Rough figures, taken from calculations and perturbed at random

approximate r²SCAN gives Pt migration by the interstitial mechanism in TiO2 (space group P42/mnm) (rutile, charge +2) a migration barrier along [0 0 1] of 0.88 eV.
approximate HSE gives interstitial Zr (Zr_i) diffusion in zinc-blende boron nitride (space group F-43m) (q = +4) (remark: In r2SCAN a form with the displaced host atom further from the guest, or the host further rearranged, lies up to 0.6 eV below the lowest compact form) a three-dimensional migration energy of 3.58 eV.
approximate HSE gives interstitial Au (Au_i) diffusion in monoclinic hafnium(IV) oxide (space group P21/c) (q = +3) a three-dimensional migration energy of 4.05 eV.
approximate r²SCAN gives interstitial Mo (Mo_i) diffusion in zinc-blende boron monoarsenide (space group F-43m) (q = 0) (remark: In r2SCAN the search met a form with two or more host atoms on other elements' sites, 2.7 eV under the path's top) a three-dimensional migration energy of 3.38 eV.
approximate r²SCAN predicts that interstitial Pd (Pd_i) diffusion in rutile tin(IV) oxide (space group P42/mnm) (q = +2) has a migration barrier along [0 0 1] of 1.25 eV.
approximate r²SCAN predicts that Sn migration by the vacancy mechanism in Al2O3 (space group R-3c) (corundum, on Al's site, paired with a vacancy of Al, charge -2) (remark: 1 of the search's elastic bands or relaxations gave no result, which could hide a lower path) has a migration energy for two-dimensional diffusion in the (0 0 1) plane of 1.97 eV.
approximate r²SCAN predicts that Be migration by the vacancy mechanism in GaN (space group P63mc) (wurtzite, on Ga's site, paired with a vacancy of Ga, charge -4) (remark: The guest and the vacancy have formal charges of one sign, so they may repel, and be kept together only by the definition) has a migration energy for two-dimensional diffusion in the (0 0 1) plane of 2.39 eV.